Surrogate-model predictions

formula; space group; case; theory; result
C; Fd-3m; Sn_C-Na_i pair; surrogate HSE06; binding energy (positive if they attract) (Fermi level at the conduction band's bottom) 0.46 eV
wurtzite AlN; P63mc; nearest-neighbor pair of a N vacancy and Cl in place of one N atom; ML-estimated HSE06; defect-pair binding energy for Cl_N(+1) + v_N(-1) → Cl_N–v_N(0) 2.32 eV
wurtzite BeO; P63mc; Be_i-N_i complex; surrogate HSE06; neutral binding energy 4.91 eV
zinc-blende SiGe; F-43m; single S atom replacing Si adjacent to the Sn_Ge substitutional defect, an ordered alloy; ML-estimated HSE06; pair binding energy (S_Si(+2) + Sn_Ge(0) → S_Si–Sn_Ge(+2)) 0.23 eV
diamond cubic Si; -; nearest-neighbor pair of a gold atom occupying a silicon site and aluminum replacing a silicon atom; ML-estimated HSE06; binding energy, neutral complex from neutral partners 1.33 eV
bulk hexagonal BN; -; first-neighbour pair formed by the F_N substitutional defect and interstitial F; surrogate HSE06; charge-neutral pair binding energy 5.54 eV
corundum (Al2O3); -; nearest-neighbor pair of an O_i interstitial and Ta in place of one Al atom; ML-HSE06; E_B (neutral) 5.42 eV
α-quartz SiO2; P3221; interstitial K next to interstitial vanadium (V, which isn't a vacancy); ML-estimated hybrid DFT (HSE06); binding energy (positive if they attract) (Fermi level at the valence band's top) -1.33 eV